Output of a DFT surrogate for materials that may not exist (not first-principles results).

Q: What does ML-r²SCAN with HSE06 band edges give for the ErH2/Ge(111) interface (remark: this method failed a lab check; 4f levels left out)?
A: The electron barrier is 0.39 eV.